Machine-learning estimates, not calculations

surrogate r2SCAN+rVV10 gives a cubic Fe(111)/L12 Ni3Si(110) junction a work of separation W_sep of 5.21 J/m2.